Machine-learning estimates, not calculations

- 4H-SiC, 1NN complex of one Li atom in an interstitial position with a single Sc atom replacing Si: surrogate HSE06 binding energy of the pair in charge state +1 0.65 eV
- monoclinic HfO2, O on Hf's site next to interstitial H: ML-HSE06 (remark: shallow levels aren't counted) (-1/-2) level measured from the valence band maximum 3.99 eV